Re: ML-estimated direct gap of Ge0.1N4Si2.9
It's 5.88 eV.